- Sr6V3Co2Cu5S23 [Cmc21]: ML-DFT-HSE06 estimated band gap Eg 0.69 eV
- orthorhombic Sc5Ni2Ag3Sn3Bi2 [No. 44]: ML-DFT-HSE06 estimated band gap Eg 0.00 eV
- Zr8C5N3 [R-3m]: ML-DFT-HSE06 estimated band gap Eg 0.00 eV
- tetragonal potassium copper vanadium oxide (K2CuV2O7) [No. 113]: ML-DFT-HSE06 estimated band gap Eg 3.57 eV
- monoclinic potassium lanthanum fluoride (K3LaF6) [No. 14]: ML-DFT-HSE06 estimated band gap Eg 8.72 eV
- orthorhombic Y4O2Se3 [No. 62]: ML-DFT-HSE06 estimated band gap Eg 0.54 eV
- orthorhombic dysprosium erbium nickel telluride (Dy5Er10Ni6Te6) [No. 63]: ML-DFT-HSE06 (remark: 4f levels left out) estimated band gap Eg 0.00 eV
- monoclinic LiYSnWO6 [No. 4]: ML-GW (G0W0 from r2SCAN) estimated band gap Eg 3.51 eV
- FeBi3SeO9 [C2/m]: ML-DFT-HSE06 estimated band gap Eg 2.84 eV
- monoclinic La5Sc5Ga4B6Te20 [No. 10]: ML-DFT-HSE06 estimated band gap Eg 0.53 eV
- triclinic rubidium thallium bromide (RbTl2Br8) [No. 2]: ML-DFT-HSE06 estimated band gap Eg 1.94 eV
- monoclinic ordered Cs0.5Rb0.5AsS2 [No. 5]: ML-DFT-HSE06 estimated band gap Eg 2.71 eV
- C10F16N2O3S4 [C2/c]: ML-DFT-HSE06 estimated band gap Eg 3.59 eV
- C15H17NO [P21]: ML-DFT-HSE06 estimated band gap Eg 4.47 eV
- tetragonal CaSiN2 [No. 122]: ML-DFT-HSE06 estimated band gap Eg 5.04 eV
- orthorhombic lithium actinium silver oxide (LiAc4AgO8) [No. 65]: ML-DFT-HSE06 estimated band gap Eg 1.96 eV
- Na3LaY2Te6 [C2/m]: ML-DD-RSH-CAM with spin-orbit coupling estimated band gap Eg 2.04 eV
- orthorhombic La4Cd3Sb6P3 [No. 65]: ML-DFT-HSE06 estimated band gap Eg 0.00 eV
- Hf3TeO9 [P-1]: ML-DFT-HSE06 estimated band gap Eg 4.47 eV
- monoclinic AgCuFeCrO4 [No. 4]: ML-DFT-HSE06 estimated band gap Eg 2.22 eV
- rhombohedral LiMgB9O15 [No. 161]: ML-DFT-HSE06 estimated band gap Eg 7.74 eV
- monoclinic Ag(NH3)I [No. 11]: ML-DFT-HSE06 estimated band gap Eg 3.26 eV
- orthorhombic Ba3TaAs3O [No. 62]: ML-DFT-HSE06 estimated band gap Eg 1.70 eV
- monoclinic CuTeSeI [No. 14]: ML-DFT-HSE06 estimated band gap Eg 1.73 eV